Estimated by a model fitted to DFT

Formula	Symmetry	Case	Functional	Remark	Result
monoclinic HfO$_2$	-	H–Be defect pair ($\mathrm{H_{i}}$–$\mathrm{Be_{Hf}}$)	ML-HSE	shallow levels aren't counted	E(−1/−3) - E$_{VBM}$ 4.82 eV
wurtzite GaN	-	W–Ca defect pair (WGa–CaGa)	surrogate HSE	shallow levels aren't counted	E(+1/0) - E$_{VBM}$ 2.38 eV
4H-SiC	P6$_3$mc	Pt–Mg defect pair (PtC–MgC)	ML-predicted HSE	shallow levels aren't counted	E(−2/−3) - E$_{VBM}$ 3.14 eV
diamond cubic Si	-	H–Cr defect pair ($\mathrm{H_{i}}$–$\mathrm{Cr_{i}}$)	ML-estimated HSE	shallow levels aren't counted	E(+1/0) - E$_{VBM}$ 0.24 eV